Surrogate-model predictions

surrogate r²SCAN+rVV10 gives the Ag(001)/YTaO4(−111) interface (remark: this method failed a lab check: a work of adhesion's change between two substrates) an ideal work of separation (W_sep) of 0.66 J m⁻².
surrogate r²SCAN+rVV10 gives Cmce CoGe2(111) on Cmce Ga(100) a separation work of 1.66 J m⁻².
surrogate r²SCAN+rVV10 gives a P4/nmm BaHCl(001)/P63/mmc SrAgP(10-12) stack a separation work of 0.58 J m⁻².
surrogate r²SCAN+rVV10 predicts that an Im-3m Mo(110)/P21/c SrBiO3(10-1) stack (remark: this method failed a lab check: work of separation) has a separation work of 3.55 J m⁻².